Estimates from a network trained on simulations for materials that may not exist (not first-principles results)

With ML-r2SCAN+rVV10, we obtain for Eu7Er8TaTe16 (R-3m, No. 166) a shear modulus of 31.2 GPa.
With ML-r2SCAN+rVV10, we obtain for a neutral Te vacancy defect in Bi2Mg3Te6 (R-3, No. 148) (Te-rich) a formation energy of 1.98 eV.